(1 0 1)-oriented tetragonal InLi₃As₂ surface (#137) / ML-DFT (r2SCAN) / valence band maximum below the vacuum level 3.76 eV
(0 0 1)-oriented triclinic Hg₂Cd₈GdFrSe₁₂ surface (#2) / ML-r²SCAN+rVV10 / valence band maximum below the vacuum level 4.49 eV
(0001)-oriented trigonal Tl₂S surface (#164) / ML-DFT (r2SCAN) / valence band maximum below the vacuum level 3.89 eV
(1 0 0)-oriented cubic RuAs₂ surface (#205) / ML-r²SCAN+rVV10 / valence band maximum below the vacuum level 5.05 eV
(10-14)-oriented rhombohedral Gd₅Rb₃Cs₂S₁₀ surface (#166) / ML-DFT (r2SCAN) / valence band maximum below the vacuum level 4.52 eV
(10-10)-oriented trigonal Pt₂Ba₅O₉ surface (#150) / ML-DFT (r2SCAN) / valence band maximum below the vacuum level 2.58 eV
(0 1 1)-oriented orthorhombic LiCsC₂ surface (#62) / ML-r²SCAN+rVV10 / valence band maximum below the vacuum level 4.00 eV
(1 0 1)-oriented triclinic C₈H₆BrIN₂O₃ surface (#2) / ML-DFT (r2SCAN) / valence band maximum below the vacuum level 5.96 eV
(0 1 0)-oriented monoclinic Nb₂YMgO₃N₃ surface (#6) / ML-DFT (r2SCAN) / valence band maximum below the vacuum level 5.02 eV
(0 3 1)-oriented orthorhombic InMnF₅ surface (#55) / ML-r²SCAN+U+rVV10 / valence band maximum below the vacuum level 6.88 eV
Ca5Sn2As6 (Pbam), (010) surface / ML-DFT (r2SCAN) / valence band maximum below the vacuum level 2.79 eV
(10-10)-oriented hexagonal FeNaO₂ surface (#186) / ML-DFT (r2SCAN) / valence band maximum below the vacuum level 3.90 eV
(11-23)-oriented rhombohedral SnSrN₂ surface (#166) / ML-DFT (r2SCAN) / valence band maximum below the vacuum level 3.33 eV
(1 1 2)-oriented tetragonal SnBeP₂ surface (#115) / ML-DFT (r2SCAN) / valence band maximum below the vacuum level 5.46 eV
(11-20)-oriented trigonal Pt₃As₂Se₉ surface (#157) / ML-DFT (r2SCAN) / valence band maximum below the vacuum level 5.41 eV
(1 0 0)-oriented orthorhombic CuBiSrS₃ surface (#63) / ML-r²SCAN+rVV10 / valence band maximum below the vacuum level 4.36 eV
(1 0 0)-oriented triclinic Zr₂SrGe₃O₁₀ surface (#1) / ML-DFT (r2SCAN) / valence band maximum below the vacuum level 6.27 eV
(10-10)-oriented hexagonal In₄SbP₃ surface (#186) / ML-r²SCAN+rVV10 / valence band maximum below the vacuum level 5.10 eV
(1 0 0)-oriented orthorhombic PbS₃O₁₀ surface (#60) / ML-r²SCAN+rVV10 / valence band maximum below the vacuum level 8.76 eV
(0 0 1)-oriented triclinic C₁₄H₁₀F₃NO surface (#2) / ML-r²SCAN+rVV10 / valence band maximum below the vacuum level 5.48 eV
CoNbO3 (R3c), (11-20) surface / ML-DFT (r2SCAN) / valence band maximum below the vacuum level 4.78 eV
(0 1 1)-oriented orthorhombic Zn₃CuBS₅ surface (#20) / ML-DFT (r2SCAN) / valence band maximum below the vacuum level 5.60 eV
Ba2CaMoS6 (Fm-3m), (110) surface / ML-DFT (r2SCAN) / valence band maximum below the vacuum level 5.35 eV
(0 1 0)-oriented orthorhombic InCl surface (#63) / ML-DFT (r2SCAN) / valence band maximum below the vacuum level 4.61 eV
(0 0 1)-oriented orthorhombic ZrEr₂S₅ surface (#62) / ML-DFT (r2SCAN) (remark: 4f levels left out) / valence band maximum below the vacuum level 6.55 eV
TbOBr (R-3m), (10-14) surface / ML-DFT (r2SCAN) (remark: 4f levels left out) / valence band maximum below the vacuum level 6.51 eV
(1 0 -1)-oriented monoclinic CrPdCs₄O₆ surface (#5) / ML-r²SCAN+rVV10 / valence band maximum below the vacuum level 2.44 eV
YScCuAgS4 (P1), (100) surface / ML-DFT (r2SCAN) / valence band maximum below the vacuum level 5.36 eV
(1 0 0)-oriented orthorhombic AlBe₂PTe₂ surface (#36) / ML-r²SCAN+rVV10 / valence band maximum below the vacuum level 5.64 eV
(1 1 1)-oriented orthorhombic ZrMnO₃ surface (#73) / ML-r²SCAN+U+rVV10 / valence band maximum below the vacuum level 5.12 eV
(0 0 1)-oriented monoclinic Ca₂BaO₃ surface (#11) / ML-DFT (r2SCAN) / valence band maximum below the vacuum level 3.11 eV
(1 0 0)-oriented orthorhombic ZnMg₂Te₃ surface (#36) / ML-r²SCAN+rVV10 / valence band maximum below the vacuum level 6.11 eV